According to ML-r2SCAN meta-GGA, Mg7Ag2Ga2 (space group Imm2) has a DOS at EF of 0.303 per eV per atom.

At the ML-r2SCAN meta-GGA level, orthorhombic TaNiAs (space group Pnma) shows a DOS at EF of 0.134 per eV per atom.